Calculated results with some random noise added

α-Al2O3, Cl on the O sublattice and the Al monovacancy on neighbouring sites; approximate HSE06 (remark: Cl_O–v_Al can rearrange into a lower defect; v_Al can rearrange into a lower defect); stabilization energy of the pair in Cl_O(+1) + v_Al(-2) → Cl_O–v_Al(-1): 3.56 eV
MgO (space group Fm-3m), B at a site normally held by Mg in the first coordination shell of a single Na atom replacing Mg; approximate HSE06; position of the 0/-1 level above the VBM: 6.5 eV
3C-SiC, complex of the C monovacancy and the C monovacancy at nearest-neighbour separation; approximate HSE06; defect-pair binding energy for v_C(+1) + v_C(+1) → v_C–v_C(+2): 1.1 eV
BAs (space group F-43m), migration of interstitial silicon, zinc-blende, charge +2; approximate r2SCAN (remark: In r2SCAN a form with the displaced host atom further from the guest, or the host further rearranged, lies up to 0.8 eV below the lowest compact form); activation energy for migration (in all three dimensions): 1.73 eV
InP, mobile interstitial Si, q = +2, zinc-blende; approximate HSE06; rate-limiting migration barrier (in all three dimensions): 1.14 eV
zinc-blende CdTe (space group F-43m), In on Cd's site next to interstitial H; approximate HSE06; binding energy for all-neutral constituents: 0.47 eV
monoclinic Ga2O3, complex of Hf at a site normally held by Ga and Fe occupying one Ga site at nearest-neighbour separation; approximate HSE06; ε(+1/0) above the valence band maximum: 3.23 eV
Hf0.5Zr0.5O2 in hafnia's polar orthorhombic form, with Hf and Zr in alternate (001) planes, substitutional Sr on the Hf site in the first coordination shell of one Ta atom in place of a host Hf atom; approximate HSE06 (remark: the host may rearrange around Sr_Hf–Ta_Hf(+2); the host may rearrange around Sr_Hf(+1)); binding energy for Sr_Hf(+1) + Ta_Hf(+1) → Sr_Hf–Ta_Hf(+2): 0.07 eV